Estimated by a model fitted to DFT

ML-r²SCAN+rVV10 predicts that R-3m Ti8C5(0001) on P21/m TaSe3(10-1) has a work of separation of 2.74 J/m^2.